crystal  symmetry  theory  predicted band gap [eV]
Hf3VTe6  P-31m  ML-r²SCAN  0.0
Pd12Pt5Ag  C2/m  ML-r²SCAN  0.0